Estimated by a model fitted to DFT

Task: estimate the ML-r²SCAN+rVV10 result for a Pm3̄m SrMg(100)/P2₁3 PtAl(110) stack.
Answer: W_sep 2.98 J/m2

Q: What does ML-r²SCAN+rVV10 give for a Pm3̄m MgAg(110)/Pm3̄n Nb₃Sn(110) stack?
A: The W_sep is 2.75 J/m2.

Task: estimate the ML-r²SCAN+rVV10 result for a Fm3̄m Pt(111)/P4/mbm Nb₃Si₂(110) stack.
Answer: W_sep 5.54 J/m2

Q: What does ML-r²SCAN+rVV10 give for a Pm3̄m SrHg(110)/Pnnm CaBr₂(010) stack (remark: this method failed a lab check: work of separation)?
A: The W_sep is 0.38 J/m2.